Machine-learning estimates, not calculations

Fd-3m PrMg2(110) on Cmcm DyCl3(001) by ML-predicted r2SCAN+rVV10 (remark: this method failed a lab check: work of separation) => work of separation 1.19 J/m²
Zr(10-11) grown on trigonal Si3N4(10-10) by ML-predicted r2SCAN+rVV10 (remark: this method failed a lab check: work of separation) => work of separation 3.83 J/m²
Th(100) grown on ZrMo2(100) by ML-predicted r2SCAN+rVV10 => work of separation 3.37 J/m²
PrCd(111) grown on V3Sb(110) by ML-predicted r2SCAN+rVV10 => work of separation 3.25 J/m²
Sr(111) on MgSiN2(100) (β-NaFeO2 structure) by ML-predicted r2SCAN+rVV10 (remark: this method failed its lab check) => work of separation 1.64 J/m²
FePt(101) grown on GaF3(10-14) by ML-predicted r2SCAN+rVV10 (remark: this method failed a lab check: work of separation) => work of separation 1.04 J/m²
t-HfO2(001) grown on InI(010) by ML-predicted r2SCAN+rVV10 => work of separation 0.33 J/m²
Be(0001) on Al2SiO5(001) (andalusite type) by ML-predicted r2SCAN+rVV10 (remark: this method failed a lab check: a work of adhesion's change between two substrates) => work of separation 0.88 J/m²
FeAl3Si2(001) grown on Mo2N(001) by ML-predicted r2SCAN+rVV10 => work of separation 3.73 J/m²
Y5Si3(10-10) grown on TaB(010) by ML-predicted r2SCAN+rVV10 => work of separation 3.69 J/m²
PdTe2(0001) grown on SrGd2O4(100) by ML-predicted r2SCAN+rVV10 (remark: this method failed a lab check: work of separation) => work of separation 0.47 J/m²
P6/mmm YSi2(10-10) on Fd-3m Co3O4(100) by ML-predicted r2SCAN+rVV10 (remark: this method failed a lab check: work of separation) => work of separation 3.9 J/m²
SnSe(100) (Pnma) grown on La2O2Se(01-11) by ML-predicted r2SCAN+rVV10 => work of separation 0.49 J/m²
MgAg(100) grown on PtCoO2(0001) by ML-predicted r2SCAN+rVV10 => work of separation 4.6 J/m²
ScAl3(111) grown on V2B3(010) by ML-predicted r2SCAN+rVV10 => work of separation 3.8 J/m²
MgAg(110) grown on Cr3C2(001) by ML-predicted r2SCAN+rVV10 => work of separation 2.78 J/m²
PrB6(111) grown on B6P(0001) by ML-predicted r2SCAN+rVV10 (remark: this method failed a lab check: work of separation) => work of separation 3 J/m²
MnTe(0001) grown on CaSO4(001) by ML-predicted r2SCAN+rVV10 => work of separation 0.19 J/m²
TiSe(10-10) grown on Pd(111) by ML-predicted r2SCAN+rVV10 => work of separation 2.72 J/m²
Hf5Ge3(10-10) grown on V3Si(110) by ML-predicted r2SCAN+rVV10 => work of separation 4.27 J/m²
Ca(111) on Mo-terminated MoB2(0001) (rhombohedral MoB2 type) by ML-predicted r2SCAN+rVV10 (remark: this method has passed no lab check, and failed one on pairs that react) => work of separation 2.23 J/m²
LaGa2(10-12) grown on Y3Ge5(001) by ML-predicted r2SCAN+rVV10 => work of separation 1.88 J/m²
MnBi(10-10) grown on Mo3Ga(110) by ML-predicted r2SCAN+rVV10 => work of separation 2.91 J/m²
YbHg(110) grown on Ba2OTe(001) by ML-predicted r2SCAN+rVV10 (remark: this method failed a lab check: work of separation) => work of separation 0.71 J/m²
Ru(10-11) grown on MoP2(021) by ML-predicted r2SCAN+rVV10 => work of separation 4.08 J/m²
Ibam Ba2ZnAs2(010) on P42/mnm SnO2(110) by ML-predicted r2SCAN+rVV10 => work of separation 1.32 J/m²
CuBr(110) grown on LiC(101) by ML-predicted r2SCAN+rVV10 => work of separation 0.29 J/m²
TiSi2(010) (Cmcm) grown on KI(110) by ML-predicted r2SCAN+rVV10 (remark: this method failed a lab check: work of separation) => work of separation 0.37 J/m²
TlBr(110) grown on Sr3As4(010) by ML-predicted r2SCAN+rVV10 => work of separation 0.79 J/m²
TbMg(110) grown on Ni5Ge3(100) by ML-predicted r2SCAN+rVV10 => work of separation 3.08 J/m²
Im-3m Fe(110) on P63mc MoN(10-10) by ML-predicted r2SCAN+rVV10 => work of separation 4.2 J/m²
Bi(0001) on ZrSi(111) (FeB type) by ML-predicted r2SCAN+rVV10 (remark: this method has passed no lab check, and failed one on pairs that react) => work of separation 0.91 J/m²